Predictions of a model fitted to DFT for known or invented materials:

According to ML-r2SCAN meta-GGA, Pt₄ZnAg₅ (Cmcm, orthorhombic) has a shear elastic modulus of 47.9 GPa.